Machine-learning estimates, not calculations

| formula | space group | case | functional | result |
|---|---|---|---|---|
| zinc-blende SiC | - | Cl-C pair (ClC–CSi) | surrogate HSE | association energy for C_{Si} (q = 0) + Cl_{C} (q = +2) ⇌ (C_{Si}-Cl_{C}) (q = +2) (positive if bound) 2.16 eV |
| HfZrO4 | Pc | Ta on Hf's site next to W on Hf's site, an ordered alloy | surrogate HSE | association energy for Ta_{Hf} (q = 0) + W_{Hf} (q = -2) ⇌ (Ta_{Hf}-W_{Hf}) (q = -2) (positive if bound) 0.46 eV |
| GaN | - | P-Hf pair (PN–HfGa) | ML-HSE | association energy for Fermi energy at the conduction band edge (positive if bound) -0.22 eV |
| baddeleyite (ZrO₂) | - | W-Ti pair (WZr–TiZr) | surrogate HSE | association energy for Ti_{Zr} (q = +1) + W_{Zr} (q = +2) ⇌ (Ti_{Zr}-W_{Zr}) (q = +3) (positive if bound) -0.04 eV |
| diamond cubic Si | Fd-3m | interstitial Fe next to interstitial Fe | ML-HSE | association energy for Feᵢ (q = +1) + Feᵢ (q = +1) ⇌ (Feᵢ-Feᵢ) (q = +2) (positive if bound) 0 eV |
| rhombohedral LaAlO3 | R-3c | Ca on Al's site next to interstitial F | surrogate HSE | association energy for neutral defects (positive if bound) 1.37 eV |
| cubic diamond (C) | - | B–vacancy pair (VC–BC) | ML-predicted HSE | association energy for B_{C} (q = -1) + V_{C} (q = +1) ⇌ (B_{C}-V_{C}) (q = 0) (positive if bound) 3.13 eV |
| monoclinic Ga₂O₃ | - | P-K pair (PGa–KGa) | ML-estimated HSE | association energy for K_{Ga} (q = 0) + P_{Ga} (q = +2) ⇌ (K_{Ga}-P_{Ga}) (q = +2) (positive if bound) 0.94 eV |
| monoclinic HfO₂ | #14 | Na-Zr pair (Naᵢ–Zr_{Hf}) | estimated HSE | association energy for Zr_{Hf} (q = 0) + Naᵢ (q = +1) ⇌ (Zr_{Hf}-Naᵢ) (q = +1) (positive if bound) 0.04 eV |
| α-Al2O3 | R-3c | Na on Al's site next to Y on Al's site | ML-estimated HSE | association energy for Na_{Al} (q = -2) + Y_{Al} (q = 0) ⇌ (Na_{Al}-Y_{Al}) (q = -2) (positive if bound) 0.17 eV |
| AlN | - | P-As pair (PN–AsAl) | ML-HSE | association energy for As_{Al} (q = +1) + P_{N} (q = 0) ⇌ (As_{Al}-P_{N}) (q = +1) (positive if bound) 0.99 eV |
| quartz (SiO₂) | #154 | H-Y pair (Hᵢ–Y_{Si}) | surrogate HSE | association energy for Y_{Si} (q = -1) + Hᵢ (q = +1) ⇌ (Y_{Si}-Hᵢ) (q = 0) (positive if bound) 2.27 eV |
| ZnO | - | H-Ta pair (Hᵢ–Ta_{Zn}) | surrogate HSE | association energy for Fermi energy at the valence band edge (positive if bound) -1.25 eV |
| Ge | - | Zn-B pair (ZnGe–BGe) | ML-HSE | association energy for neutral defects (positive if bound) -0.6 eV |
| GaSb | - | Sn-P pair (SnGa–PGa) | ML-HSE | association energy for Fermi energy at the conduction band edge (positive if bound) 0.18 eV |
| GaAs | - | O-H pair (Oᵢ–Hᵢ) | estimated HSE | association energy for Hᵢ (q = +1) + Oᵢ (q = 0) ⇌ (Hᵢ-Oᵢ) (q = +1) (positive if bound) 0.46 eV |
| cubic Y₂O₃ | - | Ti-Si pair (TiY–SiY) | ML-predicted HSE | association energy for Si_{Y} (q = -1) + Ti_{Y} (q = -1) ⇌ (Si_{Y}-Ti_{Y}) (q = -2) (positive if bound) 0.42 eV |
| beta-Si₃N₄ | - | Ga-C pair (GaSi–CSi) | ML-predicted HSE | association energy for neutral defects (positive if bound) 0.93 eV |
| zinc-blende SiGe | F-43m | Pd on Ge's site next to interstitial Be, an ordered alloy | ML-estimated HSE | association energy for Pd_{Ge} (q = 0) + Beᵢ (q = 0) ⇌ (Pd_{Ge}-Beᵢ) (q = 0) (positive if bound) 1.16 eV |
| InGaZnO₄ | #10 | W-Ge pair (WZn–GeZn), alloy in an ordered configuration | surrogate HSE | association energy for Ge_{Zn} (q = +2) + W_{Zn} (q = +1) ⇌ (Ge_{Zn}-W_{Zn}) (q = +3) (positive if bound) -0.62 eV |
| 2H-MoS₂ | - | Y-Nb pair (YMo–NbMo) | ML-HSE | association energy for neutral defects (positive if bound) -0.08 eV |